Predictions of a model fitted to DFT for materials that may not exist.

At the ML-r²SCAN+rVV10 level, tetragonal ZnF2(110) deposited on anti-Ruddlesden–Popper Ca4Bi2O(001) (remark: this method failed a lab check) shows a work of interfacial separation of 0.94 J/m2.
According to ML-r²SCAN+rVV10, trigonal Ni2In3(10-10) deposited on tetragonal BaCu2O2(001), fit 2 (remark: this method failed a lab check) has a work of interfacial separation of 1.60 J/m2.
According to ML-r²SCAN+rVV10, cubic K2O(110) deposited on tetragonal HfO2(100) (remark: this method failed a lab check) has a work of interfacial separation of 1.93 J/m2.
According to ML-r²SCAN+rVV10, tetragonal Zr2Ni(211) deposited on cubic ZnS(110) (remark: this method failed a lab check) has a work of interfacial separation of 2.24 J/m2.
At the ML-r²SCAN+rVV10 level, cubic CoO(100) deposited on cubic Rb2TeCl6(111) (remark: this method failed a lab check) shows a work of interfacial separation of 0.40 J/m2.
According to ML-r²SCAN+rVV10, orthorhombic Cr3C2(001) deposited on fluorite CaF2(110) (remark: this method failed a lab check) has a work of interfacial separation of 0.86 J/m2.
At the ML-r²SCAN+rVV10 level, F-43m ZnTe(100) on P3121 Te(10-10) (remark: this method failed a lab check) shows a work of interfacial separation of 0.40 J/m2.
At the ML-r²SCAN+rVV10 level, monoclinic Ni3Sn4(001) deposited on tetragonal ScPO4(100) (remark: this method failed a lab check) shows a work of interfacial separation of 0.60 J/m2.
At the ML-r²SCAN+rVV10 level, cubic Li2Se(110) deposited on tetragonal AgGaS2(101) (remark: this method failed a lab check) shows a work of interfacial separation of 0.67 J/m2.
According to ML-r²SCAN+rVV10, tetragonal K2HgO2(001) deposited on tetragonal Cu2CdGeSe4(001) (remark: this method failed a lab check) has a work of interfacial separation of 0.51 J/m2.
At the ML-r²SCAN+rVV10 level, tetragonal Ti5Se4(110) deposited on hexagonal MoTe2(0001) (remark: this method failed a lab check) shows a work of interfacial separation of 0.44 J/m2.
At the ML-r²SCAN+rVV10 level, rhombohedral AgScO2(0001) deposited on orthorhombic RuGa2(001) (remark: this method failed a lab check) shows a work of interfacial separation of 2.02 J/m2.
At the ML-r²SCAN+rVV10 level, pyrochlore Bi2Ir2O7(100) deposited on fcc Ni(111) (remark: this method failed a lab check) shows a work of interfacial separation of 2.22 J/m2.
At the ML-r²SCAN+rVV10 level, orthorhombic BiVO4(010) deposited on tetragonal ScPO4(110) (remark: this method failed a lab check) shows a work of interfacial separation of 0.91 J/m2.
According to ML-r²SCAN+rVV10, hexagonal Ti2InN(0001) deposited on fcc Au(100) (remark: this method failed a lab check) has a work of interfacial separation of 4.62 J/m2.
At the ML-r²SCAN+rVV10 level, hexagonal MnSb(10-10) deposited on cubic PbSe(100) (remark: this method failed a lab check) shows a work of interfacial separation of 0.44 J/m2.
According to ML-r²SCAN+rVV10, α-Ti2Se(010) deposited on cubic CdS(110) (remark: this method failed a lab check) has a work of interfacial separation of 1.95 J/m2.
According to ML-r²SCAN+rVV10, cubic MgAu(111) deposited on tetragonal InGaAs2(112) [zincblende (110)] (remark: this method failed a lab check) has a work of interfacial separation of 1.23 J/m2.
At the ML-r²SCAN+rVV10 level, fcc Pt(110) deposited on α-AlAsO4(01-12) (remark: this method failed a lab check) shows a work of interfacial separation of 1.31 J/m2.
At the ML-r²SCAN+rVV10 level, kagome CoSn(10-10) deposited on tetragonal ZnGeAs2(100) (remark: this method failed a lab check) shows a work of interfacial separation of 1.97 J/m2.
At the ML-r²SCAN+rVV10 level, P63/mmc Ru(0001) on P4/nmm Ba2OTe(001) (remark: this method failed a lab check) shows a work of interfacial separation of 1.07 J/m2.
According to ML-r²SCAN+rVV10, hexagonal Pt2B(0001) deposited on cubic SrMg(111) (remark: this method failed a lab check) has a work of interfacial separation of 3.07 J/m2.
At the ML-r²SCAN+rVV10 level, tetragonal WSi2(001) deposited on tetragonal Ba2OTe(001) (remark: this method failed a lab check) shows a work of interfacial separation of 0.68 J/m2.
At the ML-r²SCAN+rVV10 level, cubic ZrMo2(110) deposited on cubic TiC(100), fit 2 (remark: this method failed a lab check) shows a work of interfacial separation of 3.78 J/m2.